Estimated by a model fitted to DFT

{"formula": "cubic SrZrO3(110) deposited on Pb2OClF(010)", "xc": "ML-r2SCAN+rVV10", "work of separation [J m⁻²]": 0.9}